Estimates for ideal, clean interfaces

ML-predicted r2SCAN+rVV10 predicts that P4/nmm ZrSiS(001) on P63/mmc VP(10-10) has an ideal work of separation (W_sep) of 0.4 J m-2.
ML-predicted r2SCAN+rVV10 predicts that an orthorhombic NiGe(101)/cubic CoSi(110) stack has an ideal work of separation (W_sep) of 3 J m-2.
ML-predicted r2SCAN+rVV10 predicts that an orthorhombic Nb2C(201)/orthorhombic MoP2(010) stack has an ideal work of separation (W_sep) of 3.7 J m-2.
ML-predicted r2SCAN+rVV10 predicts that a cubic NdHg(110)/cubic TaC(100) stack has an ideal work of separation (W_sep) of 1.9 J m-2.
ML-predicted r2SCAN+rVV10 predicts that I4/mmm ZrAl3(001) on P21/c MoO2(010) has an ideal work of separation (W_sep) of 2.5 J m-2.
ML-predicted r2SCAN+rVV10 gives GeO2(110) (rutile type) with a Fe(110) overlayer (remark: this method failed a lab check: a work of adhesion's change between two substrates) a separation work of 1.9 J m-2.
ML-predicted r2SCAN+rVV10 gives rock salt-structured LiCl(110) with an Ir(001) overlayer (remark: this method failed a lab check: a work of adhesion's change between two substrates) a separation work of 0.7 J m-2.
ML-predicted r2SCAN+rVV10 gives a tetragonal SrHCl(001)/cubic InSb(100) stack an ideal work of separation (W_sep) of 0.2 J m-2.